Machine-learning estimates, not calculations

ML-predicted HSE06 gives a single Fe interstitial paired with a single Ga atom replacing P at nearest-neighbour distance in zinc-blende InP [F-43m] a binding energy in the neutral charge state of 1.33 eV.
ML-estimated HSE06 predicts that Mo at a Ga site next to a Cu interstitial in β-Ga2O3 (remark: shallow levels aren't counted) has a (+2/+1) level measured from the valence band maximum of 2.75 eV.
ML-predicted r2SCAN predicts that Cu atom at an interstitial site carrying total charge +2 in CdTe [F-43m] (zinc-blende) has a long-range migration barrier of 0.43 eV.
estimated HSE06 gives a pair made of vanadium in an interstitial position and a substitutional P dopant in diamond cubic Si [#227] a binding energy (P_Si^{+} + vanadium_i^{0} + e⁻ ⇌ (P_Si-vanadium_i)^{0}, positive if bound) of 0.51 eV.
ML-predicted HSE06 predicts that an extra, interstitial nitrogen atom beside a manganese atom at an interstitial site in rock-salt MgO has a binding energy (positive if they attract) (Mn_i(+1) + N_i(-1) → Mn_i–N_i(0)) of 1.53 eV.
ML-HSE06 gives a vacancy left by a missing Si atom with the Li_i defect as its nearest neighbour in zinc-blende SiGe [F-43m] (an ordered alloy) a binding energy for E_F pinned at mid-gap of 0.97 eV.
surrogate HSE06 predicts that B on the Zr sublattice next to the V_Hf defect in HfZrO4 [Pc] (an ordered alloy) has a binding energy for B_Zr(-1) + v_Hf(-4) → B_Zr–v_Hf(-5) of 0.29 eV.
estimated HSE06 predicts that a nearest-neighbor pair of a Sr_C substitution and a S_C substitution in C [Fd-3m] has an association energy for S_C(+1) + Sr_C(-1) → S_C–Sr_C(0) of 5.29 eV.